Estimated by a model fitted to DFT

indium(III) phosphide, diffusion of the C(P)-Vac(P) complex, q=-2 | ML-DFT-HSE06 | migration barrier: 2.22 eV
boron nitride (P6₃/mmc, #194), interstitial Pt diffusion, hexagonal, q=+1 | ML-DFT-r2SCAN | migration barrier: 0.39 eV
germania (P4₂/mnm, #136), interstitial In diffusion, rutile, q=+3 | ML-DFT-r2SCAN | migration barrier: 0.58 eV
stannous oxide (P4/nmm, #129), interstitial Ge diffusion, tetragonal, q=+2 | ML-estimated DFT-HSE06 | migration barrier: 1 eV
SiC (P63mc), Zr migration by the interstitial mechanism, 4H, charge +1 | estimated DFT-r2SCAN | migration barrier: 2.13 eV
ZnTe (F-43m), Fe migration by the interstitial mechanism, zinc-blende, charge 0 | estimated DFT-r2SCAN | migration barrier: 0.51 eV
magnesia, interstitial Sc diffusion, q=+3 | ML-predicted DFT-r2SCAN | migration barrier: 2.29 eV
tungsten disulphide (P6₃/mmc, #194), interstitial Bi diffusion, bulk 2H, q=+1 | ML-estimated DFT-r2SCAN | migration barrier: 1.27 eV
zinc(II) selenide, interstitial Ni diffusion, q=+2 | ML-DFT-r2SCAN | migration barrier: 0.53 eV
gallium(III) nitride, interstitial Nb diffusion, q=+4 | ML-estimated DFT-HSE06 | migration barrier: 1.84 eV
SrTiO3 (I4/mcm), F migration by the interstitial mechanism, tetragonal, charge -1 | surrogate DFT-r2SCAN | migration barrier: 1.08 eV
ZrSiO4 (I41/amd), Cl migration by the interstitial mechanism, zircon-type, charge +3 | ML-estimated DFT-r2SCAN | migration barrier: 1.18 eV
germanium, diffusion of the Cr(Ge)-Vac(Ge) complex, q=+3 | ML-predicted DFT-HSE06 | migration barrier: 1.5 eV
ordered Si₀.₅Ge₀.₅ (F4̄3m, #216), interstitial Mg diffusion, ordered zinc-blende, q=0 | ML-DFT-r2SCAN | migration barrier: 1.4 eV
aluminum oxide (C2/m, #12), interstitial Hf diffusion, θ-phase, q=+1 | ML-DFT-r2SCAN | migration barrier: 1.7 eV
stannic oxide (P4₂/mnm, #136), diffusion of the As(O)-Vac(O) complex, rutile, q=+1 | ML-DFT-r2SCAN | migration barrier: 2.5 eV